According to ML-r²SCAN+rVV10, the (001) surface plane of cesium mercury telluride Cs₁₆Hg₅Te₈ (P4/mmm) has a surface energy of 0.23 J/m2.
At the ML-r²SCAN level, the (001) surface plane of Mg₂SnSi₂Sb₂Se (P4̄m2) shows a surface energy of 0.57 J/m2.
According to ML-r²SCAN, the (3̄11) surface plane of LiSbS₂ (P1̄) has a surface energy of 0.23 J/m2.
At the ML-r²SCAN level, the (100) surface of Ca2Pt6Ge (C2/m) shows a surface energy of 1.33 J/m2.
According to ML-r²SCAN, the (112̄1) surface plane of Ca₂Cd₆Mg intermetallic (P3̄m1) has a surface energy of 0.69 J/m2.
According to ML-r²SCAN+rVV10, the (100) surface plane of Zn₄Ga₂Te₃S₄ (P4̄3m) has a surface energy of 0.63 J/m2.
At the ML-r²SCAN+rVV10 level, the (001) surface plane of hafnium niobium lead sulfide HfNb₄Pb₉S₁₁ (Pm) shows a surface energy of 0.38 J/m2.
At the ML-r²SCAN level, the (102) surface plane of Ru₅GaAl₄ intermetallic (P4/mmm) shows a surface energy of 2.44 J/m2.
According to ML-r²SCAN, the (001) surface plane of La₂Mg₃Cu₉ intermetallic (C222) has a surface energy of 1.13 J/m2.
According to ML-r²SCAN+rVV10, the (0001) surface of BaGaSb (P3m1) has a surface energy of 0.78 J/m2.
At the ML-r²SCAN+rVV10 level, the (0001) surface plane of MgGe₂Br₆ (P3m1) shows a surface energy of 0.12 J/m2.
At the ML-r²SCAN level, the (0001) surface plane of MnGe₂O₆ (P3̄1m) shows a surface energy of 1.34 J/m2.
According to ML-r²SCAN+rVV10, the (10-11) surface of RhFe (P-3m1) has a surface energy of 2.68 J/m2.
At the ML-r²SCAN level, the (001) surface plane of radium platinum oxide Ra₂Pt₃O₈ (C2/m) shows a surface energy of 0.76 J/m2.
At the ML-r²SCAN level, the (123) surface plane of Mg₅ZrAu₆ intermetallic (Immm) shows a surface energy of 1.00 J/m2.
According to ML-r²SCAN, the (011̄) surface plane of Ba₃As₂O₈ (P1̄) has a surface energy of 0.52 J/m2.